Output of a DFT surrogate for possibly hypothetical materials (not simulated directly).

We ran ML-r²SCAN with HSE06's shift on 37La2O3·32.9SiO2·30.1PbO glass (remark: a learned potential made the glass; this method failed a lab check) and found that its refractive index at 633 nm is 2.04. We ran ML-r²SCAN on Ca3Y4CdCo4S16 (Cc) (temperature: 300 K) and found that its median lifetime (heat carriers) is 4 ps. We ran ML-r²SCAN+rVV10 on a film of CaAg(111) on orthorhombic AlGaAs2(010) [wurtzite (10-10)] and found that its interface dipole is -1.4 eV. When YAgAs2 (I4/mmm) is calculated with ML-r²SCAN, the daylight through a 10 nm film is 33 %. We ran ML-r²SCAN on Ca2Pd4InGa3 (Pm) and found that its reflectance (650 nm) is 73 %. When Sr2Co(CO3)Cl5 (P2_1/c) is calculated with ML-r²SCAN+U shifted to the HSE06 gap, the refractive index at long wavelengths is 1.7. We ran ML-r²SCAN on Pd2RuO6 (P4_2/mnm) and found that its lead of parallel spins over the best other order is -22 meV per magnetic atom. When La5Te2O12 (C2/m) is calculated with ML-r²SCAN, the estimated gap slope with log volume is 0.2 eV. When MgIn2SnO6 (Pcca) is calculated with ML-r²SCAN, the elastic constant (C33) is 255 GPa. We ran ML-r²SCAN+rVV10 on a film of LaSe(100) on AlSb(110), fit 3 and found that its shortest distance across is 3.0 Å. We ran ML-r²SCAN on Hf3SiN (Pm-3m) and found that its interband ε2 (1.5 eV) is 20. When an InAs/Al0.25Ga0.75As0.0625Sb0.9375 heterostructure (substrate: GaAs(001)) is calculated with ML-HSE06 + SOC, the estimated first layer's gap is 0.34 eV. We ran ML-r²SCAN on Ca2GaIn3 (Cmmm) and found that its volume is 25 Å³ per atom. When MnPd5 (Cmmm) is calculated with ML-r²SCAN, the vibrational free energy (100 K) is 23 meV/atom. When Ta3Nb3Pd2Pt2S12 (P6_3/mmc) is calculated with ML-r²SCAN, the least unscreened plasma energy over polarisations is 1.3 eV. When LaNiSb9Pd4 (C2/m) is calculated with ML-r²SCAN+rVV10, the interband ε2 (3 eV) is 15.